These calculated values have been blurred a little, so none is exact.

The approximate r²SCAN functional places the activation energy of diffusion for W migration by the vacancy mechanism in Co (P63/mmc, hcp, on Co's site, paired with a vacancy of Co) at 2.48 eV.
The entry for migration of the Al_W–Vac_W pair in bcc tungsten records the approximate r²SCAN activation energy of diffusion as about 5.55 eV.
The approximate r²SCAN value of the activation energy of diffusion for migration of the Al_Au–Vac_Au pair in fcc gold is about 0.8 eV.
For the activation energy of diffusion of migration of the Co_Ni–Vac_Ni pair in fcc nickel, approximate r²SCAN yields 2.42 eV.
